{"compound": "crystalline Ta3Al on amorphous HfSiO4", "method": "ML-r2SCAN meta-GGA", "remark": "a learned potential made the glass; this method failed a lab check", "effective work function [eV]": 4.08}
{"compound": "RhZr on amorphous SiO2", "method": "ML-r2SCAN meta-GGA", "remark": "a learned potential made the glass; this method failed a lab check", "effective work function [eV]": 3.72}
{"compound": "Pt₃Ru gate electrode on a-HfO₂", "method": "ML-r2SCAN meta-GGA", "remark": "a learned potential made the glass; this method failed a lab check", "effective work function [eV]": 4.97}
{"compound": "MoTi gate electrode on a-Al₂O₃", "method": "ML-r2SCAN meta-GGA", "remark": "a learned potential made the glass; this method failed a lab check", "effective work function [eV]": 3.83}
{"compound": "PbW gate electrode on a-SiO₂", "method": "ML-r2SCAN meta-GGA", "remark": "a learned potential made the glass; this method failed a lab check", "effective work function [eV]": 3.99}
{"compound": "crystalline Ni₃Al gate electrode on a-ZrO₂", "method": "ML-r2SCAN meta-GGA", "remark": "a learned potential made the glass; this method failed a lab check", "effective work function [eV]": 4.25}
{"compound": "largely disordered AuZr gate electrode on a-ZrO₂, interfacial oxygen 2 nm⁻²", "method": "ML-r2SCAN meta-GGA", "remark": "a learned potential made the glass; this method failed a lab check", "effective work function [eV]": 3.62}
{"compound": "crystalline Zr₃NbN₄ gate electrode on a-ZrO₂", "method": "ML-r2SCAN meta-GGA", "remark": "a learned potential made the glass; this method failed a lab check", "effective work function [eV]": 3.48}
{"compound": "HfRu on amorphous Al2O3 with 7 O/nm² between them", "method": "ML-r2SCAN meta-GGA", "remark": "a learned potential made the glass; this method failed a lab check", "effective work function [eV]": 4.26}
{"compound": "crystalline Nb₃HfC₄ gate electrode on a-ZrO₂", "method": "ML-r2SCAN meta-GGA", "remark": "a learned potential made the glass; this method failed a lab check", "effective work function [eV]": 4.00}
{"compound": "crystalline TaTi gate electrode on a-Al₂O₃", "method": "ML-r2SCAN meta-GGA", "remark": "a learned potential made the glass; this method failed a lab check", "effective work function [eV]": 3.81}
{"compound": "Cd₃Ti gate electrode on a-ZrO₂, interfacial oxygen 7 nm⁻²", "method": "ML-r2SCAN meta-GGA", "remark": "a learned potential made the glass; this method failed a lab check", "effective work function [eV]": 4.18}
{"compound": "largely disordered TiZr gate electrode on a-ZrO₂", "method": "ML-r2SCAN meta-GGA", "remark": "a learned potential made the glass; this method failed a lab check", "effective work function [eV]": 3.61}
{"compound": "W₃Rh gate electrode on a-ZrO₂, interfacial oxygen 7 nm⁻²", "method": "ML-r2SCAN meta-GGA", "remark": "a learned potential made the glass; this method failed a lab check", "effective work function [eV]": 4.65}
{"compound": "crystalline Nb₃Hf gate electrode on a-ZrO₂", "method": "ML-r2SCAN meta-GGA", "remark": "a learned potential made the glass; this method failed a lab check", "effective work function [eV]": 3.63}
{"compound": "Os3Sb on amorphous ZrO2", "method": "ML-r2SCAN meta-GGA", "remark": "a learned potential made the glass; this method failed a lab check", "effective work function [eV]": 4.57}